crystal  theory  remark  electron barrier from SrSnO3 into Ca0.5Pb0.5Sn0.5Ti0.5O3 [eV]
SrSnO3/Ca0.5Pb0.5Sn0.5Ti0.5O3 on SrTiO3(001)  an ML model of a dielectric-dependent hybrid + SOC  this method failed a lab check  0.6